Surrogate-model predictions

According to surrogate HSE06, substitutional W on the Hf sublattice beside a Mn atom occupying a Hf site in polar orthorhombic HfO2 (remark: shallow levels aren't counted) has a (-1/-2) level measured from the valence band maximum of 3.93 eV.